Estimated by a model fitted to DFT

{"formula": "monoclinic zirconium oxide", "case": "complex formed by a gallium atom occupying a zirconium lattice site and a beryllium atom occupying a zirconium lattice site (GaZr–BeZr)", "xc": "ML-estimated HSE06", "complex binding energy for (Be_Zr-Ga_Zr)^{0} formed from Be_Zr^{+} + Ga_Zr^{-} (> 0 is attractive) [eV]": 1.2}
{"formula": "4H-carborundum", "sg": "P63mc, #186", "case": "complex formed by a lanthanum atom occupying a carbon lattice site and an aluminum atom occupying a silicon lattice site (LaC–AlSi)", "xc": "estimated HSE06", "complex binding energy for (Al_Si-La_C)^{-} formed from Al_Si^{-} + La_C^{0} (> 0 is attractive) [eV]": 0.41}
{"formula": "diamond cubic elemental silicon", "sg": "Fd-3m, #227", "case": "complex formed by interstitial manganese and arsenic at a substitutional site (Mn_i–As_Si)", "xc": "ML-predicted HSE06", "complex binding energy for Fermi energy at the valence band edge (> 0 is attractive) [eV]": -0.71}
{"formula": "wurtzite gallium(III) nitride", "case": "gallium divacancy (VGa–VGa)", "xc": "surrogate HSE06", "complex binding energy for (V_Ga-V_Ga)^{+} formed from V_Ga^{0} + V_Ga^{+} (> 0 is attractive) [eV]": 1}